Learned estimates of DFT results for possibly hypothetical materials

ML-DFT-r2SCAN run on intermetallic NiPtRhIn (space group F-43m, #216) finished: plasma frequency = 4.21 eV